Estimates, from a fitted model

# ML-estimated bandgap [electron volts]; ML-estimated Debye temperature θ_D [K]
KPrGeS3.97Se0.03 3.1, 223
Na2Si2Mg0.02Hg2.98S8 2.9, 195
aluminum barium selenide (Al2BaSe4) 4.2, 226
cesium scandium oxide (CsScO2) 4.9, 308
RbLaGeS4 3.4, 210
lanthanum lutetium nitride (LaLuN2) 1.4, 403
copper praseodymium gallium oxide (Cu3PrGa4O12) 1.6, 553
LiTb5S8 2.4, 287
Sc0.7V0.3F0.85O0.12 0.52, 488
Sr8Al10B12O41 5.9, 451
Rb6Mg3CdHg6Te13 1.6, 126
YCuSe2BrO6 2.7, 275
strontium copper zinc fluoride (Sr4Cu0.06Zn2.94F14) 7.2, 334
Cu1.7Ag0.3ZnSnS4 (space group I-4, #82) 1.5, 295
strontium copper aluminum selenide (SrCuAlSe3) 2.6, 246
K2Dy2Ti3S2.5O7.5 2.3, 392
H0.5Zn0.17Pt1.83Ga0.5N3 1.3, 349
Sb0.05GaN0.95 2.3, 593
BaCuGeSe3 (space group P2_1/c, #14) 1.8, 213
RbSbO2 3.0, 201
technetium rhenium gallium silicide (Tc0.04Re0.96GaSi) 0.48, 500
InBi2Se4Cl 1.1, 178
TlBr0.15I0.85 2.6, 110
Mg2TaN3 2.4, 544